Surrogate-model predictions

## Hf0.5Zr0.5O2 in hafnia's polar orthorhombic form, with Hf and Zr in alternate (001) planes, complex of a Cd_Hf substitution and substitutional O on the Zr sublattice
ML-predicted HSE06 results
remark: shallow levels aren't counted
depth of the -1/-2 level below the CBM: 3.81 eV

## wurtzite AlN [P63mc], carbon on the nitrogen site paired with substitutional chlorine on the nitrogen sublattice
ML-estimated HSE06 results
association energy for C_N(-1) + Cl_N(+2) → C_N–Cl_N(+1): 1.23 eV

## zinc-blende SiC, first-neighbour pair formed by the Mn_i defect and As on the Si sublattice
ML-HSE06 results
binding energy for E_F pinned at the conduction band's bottom: 0.18 eV

## monoclinic HfO2 [P21/c], Zr_Hf-Na_i pair
ML-HSE06 results
remark: shallow levels aren't counted
transition level above valence band (0/-1): 5.45 eV

## β-Ga2O3 [C2/m], Se substituting for O beside a Mg atom occupying a Ga site
ML-estimated HSE06 results
remark: shallow levels aren't counted
+5/+3 level relative to the VBM: 1.16 eV

## alpha-Al2O3 [R-3c], As replacing an O atom next to substitutional C on the O sublattice
ML-predicted HSE06 results
binding energy of the pair in charge state +2: 3.53 eV

## cubic BN, single B vacancy as a nearest neighbour of the Li_i defect
estimated HSE06 results
stabilization energy of the pair in v_B(-1) + Li_i(+1) → v_B–Li_i(0): 3.63 eV